crystal	space group	case	theory	remark	result
amorphous Sb23As13Te40S24	-	-	ML-DFT-r2SCAN	a learned potential made the glass	DC dielectric constant 30.6
Th2Ru	No. 12	(023) face	ML-DFT-r2SCAN	-	surface energy σ 1.07 J m⁻²